All values below are estimates from a machine-learned model of what the named method would give, not calculations or measurements. Some random noise has been added.

Here the relaxed work of separation (cost per unit area of detaching the film, with the impurity on the more favourable face) for Ir(111) bonded to VN(001) (rock salt structure) with 3.3 atoms of sulfur per square nanometre in between (remark: not checked against measurements) is given by ML-estimated DFT-r2SCAN as 0.6 J/m².
System: an overlayer of Rh(111) on Ga2O3(010) (β-gallia structure) with 3/4 ML of oxygen at the buried interface (remark: this method failed a lab check: a work of adhesion's change between two substrates); functional: ML-estimated r2SCAN+rVV10; relaxed adhesion energy (work per area to split the interface, minimized over which surface keeps the impurity): 1.06 J/m².
We report the ML-estimated DFT-r2SCAN work of separation (relaxed, with the impurity staying on whichever surface gives the lower energy) for the Sb(0001)/C-terminated W2C(110) (ζ-Fe2N structure) interface with 1.3e15 atoms/cm² of hydrogen (remark: not checked against measurements) as 0.3 J/m².
In the ML-estimated r2SCAN+rVV10 description of a film of Ag(111) on Ta-terminated TaN(10-11) (tungsten carbide structure) with a sheet density of 6.2e14 titanium atoms per cm² at the interface (remark: this method has passed no lab check, and failed one on pairs that react), the work of separation (relaxed separated slabs minus the joined interface, per unit area, with the impurity on its preferred side) is 3.2 J/m².
Method: ML-estimated DFT-r2SCAN; property: relaxed separation energy per unit area; structure: Tl(0001) bonded to MgF2(101) (rutile structure) with 6.9 atoms of chromium per square nanometre in between (remark: not checked against measurements); value: 0.3 J/m².
In the ML-estimated r2SCAN+rVV10 description of Fe(110) on PdCoO2(01-12) (delafossite structure) with a sheet density of 8.1e14 silicon atoms per cm² between them (remark: this method has passed no lab check, and failed one on pairs that react), the relaxed work of separation (impurity left on the energetically preferred surface) is about 2.7 J/m².
For the work of separation (relaxed, with the impurity staying on whichever surface gives the lower energy) of the NiAl(110)/MoSi2(001) (molybdenum disilicide structure) boundary decorated with 6.5 atoms/nm² of boron (remark: not checked against measurements), ML-estimated DFT-r2SCAN yields 2.6 J/m².
In ML-estimated r2SCAN+rVV10, the work of separation (relaxed separated slabs minus the joined interface, per unit area, with the impurity on its preferred side) associated with the interface between Sc(0001) and TiSi-terminated Ti5Si3(0001) (Mn5Si3 structure) containing fluorine at an areal density of 3.5 nm^-2 (remark: this method has passed no lab check, and failed one on pairs that react) is 2.52 J/m².
Question: For the Cr(110)/NaTaO3(001) (orthorhombic perovskite structure) junction incorporating fluorine impurities at 8.6e14 cm⁻² (remark: this method failed a lab check: a work of adhesion's change between two substrates), what is the work of separation after relaxation in ML-estimated r2SCAN+rVV10? Answer: 1.31 J/m².
The value we adopt for the ML-estimated DFT-r2SCAN relaxed work of separation of Pb(001) in contact with TaN-terminated TaN(11-21) (ε-TaN structure) across an interface containing a sheet density of 6.7e14 silicon atoms per cm² (remark: not checked against measurements) is about 0.99 J/m².
Turning to the Sb(0001)/Re-terminated ReB2(0001) (rhenium diboride structure) junction incorporating 12.0 nitrogen atoms per square nanometre (remark: not checked against measurements), the ML-estimated DFT-r2SCAN relaxed separation work amounts to 0.32 J/m².
Modelling Ni(111) on AlN(10-10) (wurtzite structure) with 4.1 oxygen atoms per square nanometre trapped beneath the film (remark: not checked against measurements) with ML-estimated DFT-r2SCAN, one finds that the relaxed adhesion energy (work per area to split the interface, minimized over which surface keeps the impurity) is 1.9 J/m².
Note that the ML-estimated r2SCAN+rVV10 work of separation after relaxation for Au(111) deposited over 6.2e14 sulfur atoms per square centimetre on CoSi(110) (FeSi structure) (remark: this method has passed no lab check, and failed one on pairs that react) is 0.59 J/m².
Our ML-estimated DFT-r2SCAN estimate of the impurity-modified work of separation for Tl(0001) in contact with MgF2(101) (rutile structure) across an interface containing an amount of silicon equivalent to 1/3 ML (remark: not checked against measurements) is 0.34 J/m².
With exchange and correlation described by ML-estimated DFT-r2SCAN, the relaxed interfacial work of separation for a film of NiAl(110) on Si-terminated CoSi(111) (FeSi structure) with chlorine at a dose of 3.0e14 cm^-2 at the interface (remark: not checked against measurements) is 0.86 J/m².
At the ML-estimated r2SCAN+rVV10 level, the work of separation (relaxed, with the impurity staying on whichever surface gives the lower energy) for Ca(111) in contact with Al-terminated Ti2AlC(0001) (211 MAX structure) across an interface containing fluorine at a dose of 3.1e14 cm^-2 (remark: this method has passed no lab check, and failed one on pairs that react) is about 1.55 J/m².
Applied to Ag(001) on Ta2B(101) (CuAl2 structure) with a sheet density of 9.2e14 chlorine atoms per cm² where the two meet (remark: not checked against measurements), ML-estimated DFT-r2SCAN gives the relaxed work of separation as about 0.46 J/m².
